Provenance: each value below was estimated by a machine-learned model emulating the named method, and none was calculated or measured. Some random noise has been added.

Q: What is the ML-HSE06 binding energy (separated minus paired, all defects neutral) for germanium with substitutional La on the Ge site sitting right next to the Mg_Ge substitutional defect? A: 2.0 eV.
The ML-r2SCAN+rVV10 interfacial work of separation for a film of Au(111) on rock salt-type SrO(001) with an amount of B equivalent to 0.61 ML at the interface (remark: this method failed a lab check: a work of adhesion's change between two substrates) is about 2.0 J/m².
ML-r2SCAN predicts the segregation energy (final minus initial energy as the dopant leaves the semiconductor interior for the best interface site) for a single Se atom replacing Ge at the interface of RhGe (MnP type) on Ge(001) (remark: an idealized interface) to be about -2.7 eV.
In the case of one Nb atom in an interstitial position attached to the vacancy-centred AlV cluster in Si (Fd-3m), the capture energy (drop in energy on adding one neutral interstitial to the neutral cluster) from ML-HSE06 is 2.49 eV.
